Learned estimates of DFT results (not simulated directly).

When ZnPdPt (Amm2) is calculated with ML-DFT-r2SCAN, the imaginary part of the interband dielectric function at 0.5 eV is 53.
When Sr2CaY3Nb8Pd6Rh4 (Amm2) is calculated with ML-DFT-r2SCAN, the imaginary part of the interband dielectric function at 0.5 eV is 70.
We ran ML-DFT-r2SCAN on Pt2HfGe (Cmcm) and found that its imaginary part of the interband dielectric function at 0.5 eV is 17.1.
We ran ML-DFT-r2SCAN on Pt3Ca5 (P63/mcm) and found that its imaginary part of the interband dielectric function at 0.5 eV is 46.
We ran ML-DFT-r2SCAN on Al2AgCa8 (Immm) and found that its imaginary part of the interband dielectric function at 0.5 eV is 47.
When Al3Pt4PdY2 (P-4m2) is calculated with ML-DFT-r2SCAN, the imaginary part of the interband dielectric function at 0.5 eV is 77.
We ran ML-DFT-r2SCAN on GaCo2Sr (R-3m) and found that its imaginary part of the interband dielectric function at 0.5 eV is 11.7.
We ran ML-DFT-r2SCAN on Al2Sc3Zr6La (P42/mnm) and found that its imaginary part of the interband dielectric function at 0.5 eV is 93.
When NiLa8Si2 (C2/m) is calculated with ML-DFT-r2SCAN, the imaginary part of the interband dielectric function at 0.5 eV is 83.
We ran ML-DFT-r2SCAN on Sc2Ge2CuAu2Zn (R3m) and found that its imaginary part of the interband dielectric function at 0.5 eV is 28.8.
We ran ML-DFT-r2SCAN on Ni2Cu2In3AlLa2 (R3m) and found that its imaginary part of the interband dielectric function at 0.5 eV is 74.
We ran ML-DFT-r2SCAN on Mg12Gd2Ca6Sr3Ba (P-4m2) and found that its imaginary part of the interband dielectric function at 0.5 eV is 91.
We ran ML-DFT-r2SCAN on PtRuCrMo (Pmmm) and found that its imaginary part of the interband dielectric function at 0.5 eV is 63.
We ran ML-DFT-r2SCAN on WTi5C6 (C2/m) and found that its imaginary part of the interband dielectric function at 0.5 eV is 29.4.
When TiZr2Sn (Ama2) is calculated with ML-DFT-r2SCAN, the imaginary part of the interband dielectric function at 0.5 eV is 72.
When Ru6MoTa4C3 (P3m1) is calculated with ML-DFT-r2SCAN, the imaginary part of the interband dielectric function at 0.5 eV is 44.7.
We ran ML-DFT-r2SCAN on In3Sr4Ge (Pmm2) and found that its imaginary part of the interband dielectric function at 0.5 eV is 9.3.
When Ir6MnW5 (Immm) is calculated with ML-DFT-r2SCAN, the imaginary part of the interband dielectric function at 0.5 eV is 65.
We ran ML-DFT-r2SCAN on Bi3PdY2 (P6/mmm) and found that its imaginary part of the interband dielectric function at 0.5 eV is 49.
When B1 praseodymium arsenide is calculated with ML-DFT-r2SCAN, the imaginary part of the interband dielectric function at 0.5 eV is 5.8.
When Ru4Zr3La3Ca2 (C222) is calculated with ML-DFT-r2SCAN, the imaginary part of the interband dielectric function at 0.5 eV is 63.
When Mg6Cd7InCo8W2 (R-3m) is calculated with ML-DFT-r2SCAN, the imaginary part of the interband dielectric function at 0.5 eV is 61.
When BaSi5Ag2Pd (P4322) is calculated with ML-DFT-r2SCAN, the imaginary part of the interband dielectric function at 0.5 eV is 52.
When PdNiMo (Imm2) is calculated with ML-DFT-r2SCAN, the imaginary part of the interband dielectric function at 0.5 eV is 46.